Estimated by a model fitted to DFT

| crystal | theory | remark | W_sep [J/m²] |
|---|---|---|---|
| Ni3N(10-11) (P6322)/CaMg2N2(0001) (P-3m1) | ML-predicted r2SCAN+rVV10 | this method failed a lab check: work of separation | 2.35 |